Machine-learning estimates, not calculations

According to surrogate HSE06, a N-for-O substitution adjacent to a Ca-for-In substitution in InGaZnO4 (IGZO) (No. 10) (an ordered alloy) has a binding energy (positive if they attract) (Ca_In(0) + N_O(+4) → Ca_In–N_O(+4)) of 1.91 eV.

At the estimated HSE06 level, a La-for-Zn substitution adjacent to a La-for-Zn substitution in wurtzite zinc oxide (No. 186) shows a binding energy (positive if they attract) (La_Zn(+1) + La_Zn(+1) → La_Zn–La_Zn(+2)) of -0.38 eV.

According to surrogate HSE06, the Fe interstitial adjacent to the Fe interstitial in wurtzite aluminum nitride (No. 186) has a binding energy (positive if they attract) (Fermi level at the valence band's top) of -2.04 eV.

At the ML-estimated HSE06 level, Ge on Si's site next to Zn on Si's site in α-quartz SiO2 (P3221) (remark: shallow levels aren't counted) shows a transition level above valence band (0/-1) of 1.86 eV.

According to ML-estimated HSE06, interstitial Li next to interstitial O in cubic Y2O3 (Ia-3) has a binding energy (positive if they attract) (Li_i(+1) + O_i(0) → Li_i–O_i(+1)) of 0.13 eV.

At the ML-HSE06 level, the H interstitial adjacent to a C-for-O substitution in anatase titanium dioxide shows a binding energy (positive if they attract) (C_O(+6) + H_i(+1) → C_O–H_i(+7)) of -0.22 eV.

According to ML-predicted HSE06, a S-for-C substitution adjacent to an As-for-C substitution in 4H-silicon carbide has a binding energy (positive if they attract) (As_C(+1) + S_C(0) → As_C–S_C(+1)) of -0.03 eV.

According to ML-HSE06, the N interstitial adjacent to a B-for-Zr substitution in zircon (ZrSiO4) (remark: shallow levels aren't counted) has a transition level below conduction band (-1/-2) of 2.68 eV.